Output of a DFT surrogate for possibly hypothetical materials (not calculations)

Calculations on non-crystalline silicon aluminum calcium boron oxide (Al/(Si+Al+Ca+B) = 0.33, Ca/(Si+Al+Ca+B) = 0.16, B/(Si+Al+Ca+B) = 0.06) with ML-r2SCAN with HSE06's shift (remark: a learned potential made the glass; this method failed a lab check) yield a refractive index at 633 nm of 1.564. With ML-r2SCAN+rVV10, we obtain for Ba6Br3RhSb2 (C2/m) an electron density of states mass of 2.39 m_e. Calculations on Cu2Rh7Sr3 (R-3m) with ML-r²SCAN yield an absorption of a small sphere in water (700 to 1350 nm) of 3.41 μm²/μm³. With ML-r²SCAN, we obtain for La2Ni8Sb (Amm2) a mean sound speed of 2.74 km/s. Calculations on Mn2BiAs (P63/mmc) with ML-r²SCAN yield an elastic constant (C13) of 37 GPa. With ML-r²SCAN, we obtain for AgAl5O8 (F-43m) (at 300 K) a four phonon percent of heat carrying phonons scattering of 8.6. Calculations on Au2Ga2Zn (Ibam) with ML-r²SCAN yield a lowest plasmon of 11.9 eV. With ML-r²SCAN, we obtain for Ga5ScY4 (P4/mmm) a mean interband ε2 from 800 to 2500 nm of 28.6.